Estimates from a network trained on simulations for possibly hypothetical materials (not first-principles results).

YbPd4As2 (Cmmm), (010) face | an ML model of the study of adsorption in HSE06+D4 (starting from r2SCAN+rVV10's structures) | adsorption energy of CO by HSE06+D4: -1.05 eV
Bi3ScO6 (Cmc21), (110) surface | an ML model of the study of adsorption in HSE06 (starting from r2SCAN's structures) | adsorption energy of H by HSE06: 0.15 eV
MoTa3 (R-3m), (11-23) face | an ML model of the study of adsorption in HSE06+D4 (starting from r2SCAN's structures) | adsorption energy of S by HSE06+D4: -3.65 eV
Ti2InC (P63/mmc), (0001) face | an ML model of the study of adsorption in HSE06 (starting from r2SCAN's structures) | adsorption energy of H by HSE06: -1.61 eV
KPb5AlO12 (C2/m), (110) face | ML-RPBE | adsorption energy of H by RPBE: -1.65 eV
Ca3AlP3 (Cmce), (100) face | an ML model of the study of adsorption in HSE06+D4 (starting from r2SCAN's structures) | adsorption energy of H by HSE06+D4: 0.74 eV
LiRhAl2 (Fm-3m), (110) face | ML-RPBE | adsorption energy of CO by RPBE: -1.05 eV
Cu3Ni4CrO8 (C2/m), (11-1) face | ML-BEEF-vdW, on RPBE's structures | adsorption energy of H by BEEF-vdW: -0.21 eV
Co9Ge4H2 (Fmm2), (101) face | ML-RPBE | adsorption energy of H by RPBE: -0.48 eV
Ti2CTe (P63/mmc), (0001) face | an ML model of the study of adsorption in HSE06 (starting from r2SCAN's structures) | adsorption energy of S by HSE06: -2.35 eV
NiNGe (P4/nmm), (201) face | an ML model of the study of adsorption in HSE06 (starting from r2SCAN's structures) | adsorption energy of H by HSE06: -0.64 eV
FrBiO2 (C2/c), (010) face | an ML model of the study of adsorption in HSE06+D4 (starting from r2SCAN+rVV10's structures) | adsorption energy of H by HSE06+D4: 0.56 eV